Estimated by a model fitted to DFT

monoclinic HfO2 (space group P21/c), Mo on Hf's site next to Ti on Hf's site
functional: ML-estimated HSE
remark: shallow levels aren't counted
(+2/+1) double donor level above the valence band: 2.67 eV

3C-SiC (space group F-43m), Cl on Si's site next to interstitial K
functional: ML-estimated HSE
remark: shallow levels aren't counted
(+1/0) donor level above the valence band: 1.6 eV

HfZrO4 (space group Pc), Fe on Hf's site next to La on Zr's site, an ordered alloy
functional: ML-estimated HSE
remark: shallow levels aren't counted
(-2/-3) triple acceptor level above the valence band: 3.47 eV

α-Al2O3 (space group R-3c), interstitial O next to interstitial vanadium (V, which isn't a vacancy)
functional: surrogate HSE
remark: shallow levels aren't counted
(-2/-3) triple acceptor level above the valence band: 8.04 eV

diamond cubic Si, Na<sub>i</sub>-Bi<sub>Si</sub> associate
functional: estimated HSE
remark: shallow levels aren't counted
(+2/+1) double donor level above the valence band: 0.78 eV

C (space group Fd-3m), Ag on C's site next to interstitial Cl
functional: ML-predicted HSE
remark: shallow levels aren't counted
(0/-1) acceptor level above the valence band: 2.47 eV

MgO (space group Fm-3m), Be on Mg's site next to S on O's site
functional: estimated HSE
remark: shallow levels aren't counted
(0/-1) acceptor level above the valence band: 6.43 eV

bixbyite In<sub>2</sub>O<sub>3</sub>, Ca<sub>In</sub>-Al<sub>In</sub> associate
functional: ML-estimated HSE
remark: shallow levels aren't counted
(+2/+1) double donor level above the valence band: 0.13 eV

β-Ga<sub>2</sub>O<sub>3</sub> (space group C2/m), W<sub>Ga</sub>-S<sub>O</sub> associate
functional: ML-estimated HSE
remark: shallow levels aren't counted
(+2/+1) double donor level above the valence band: 2.29 eV